# Neural-network predictions for possibly hypothetical materials

Q: What does ML-r²SCAN give for Ti4Al6NiPd2 (Pnma)?
A: The normalized volume derivative of the magnetic moment, (V/M)(dM/dV) is 3.06.

Q: What does ML-r²SCAN give for La7Pd3 (P3)?
A: The magnetization M is 0.016 μB per atom.

Task: estimate the ML-r2SCAN+rVV10 and r2SCAN result for Cs3TlCe2Se6 (C2/m).
Answer: Eb (electron polaron) 109 meV

Q: What does ML-r2SCAN with HSE06 band edges give for interstitial S in K2Mg6Ge4S15 (P2/c) (in the growth that favours it most) (remark: further charges may be stable)?
A: The E_form at the VBM (q = +1) is 0.40 eV.

Q: What does ML-r2SCAN+rVV10 with HSE06 band edges give for Rh on In's site in Y2HoInTe3CS (I41/a) (in the growth that favours it most) (remark: further charges may be stable)?
A: The E_form at the VBM (q = +2) is 1.44 eV.

Q: What does ML-r²SCAN give for Y2Cu2Ag (P1)?
A: The energy of the lowest plasmon mode is 11.9 eV.

Task: estimate the ML-r²SCAN result for RhNb4Ir5 (P4/mmm).
Answer: bandwidth of hyperbolic dispersion 0.000 eV

Q: What does ML-HSE06 + SOC give for Al0.3125Ga0.6875P/In0.0625Ga0.9375As0.1875P0.8125 on GaAs(001)?
A: The estimated band gap Eg of the second layer is 1.68 eV.